At the ML-r2SCAN level, Pb3Cd3K4Cs6Se18 (Pc) shows an electronic permittivity by r2SCAN of 5.17.
At the ML-r²SCAN with HSE06 band edges level, InBi/N-terminated diamond(001) (remark: this method failed a lab check) shows an electron barrier of 3.42 eV.